Estimated by a model fitted to DFT

Calculations on a film of trigonal Ag2F(10-10) on tetragonal Pb2ZrTiO6(110) [perovskite (100)] with ML-estimated r2SCAN+rVV10 (remark: this method failed a lab check: work of separation) yield a work of separation W_sep of 1.47 J m⁻². Calculations on Im-3m W(100) on P-43m Cu3TaS4(100) with ML-estimated r2SCAN+rVV10 (remark: this method failed a lab check: work of separation) yield a work of separation W_sep of 2.47 J m⁻².